{"formula": "Na2YPuSe4", "sg": "P2/m", "xc": "ML-r2SCAN shifted to the HSE06 gap", "long-wavelength birefringence": 0.191}